Compound & Space group & System & Functional & Result \\
\hline
(130) Co$_3$OsO surface & Cmcm, no. 63 & - & ML-RPBE & H adsorption energy (RPBE) -0.48 eV \\
V3Ga & Pm-3n & (100) surface & an ML model of the study of adsorption in HSE06+D4 (starting from r²SCAN's structures) & energy of adsorption of hydrogen from D4-corrected HSE06 -1.23 eV \\
(10-10) Pt$_3$Sn surface & P6$_3$/mmc, no. 194 & - & ML-BEEF-vdW, on RPBE's structures & adsorption energy ΔE_O calculated with the BEEF-vdW functional 1.63 eV \\
(0001) Ir$_2$Te$_3$ surface & R-3m, no. 166 & - & ML-RPBE & O adsorption energy (RPBE) 2.32 eV \\